Properties predicted by machine learning for real and hypothetical materials.

ML-r2SCAN run on Sr₂Rh₄B₃ (C2, no. 5), (010) surface finished: surface formation energy = 1.39 J m⁻²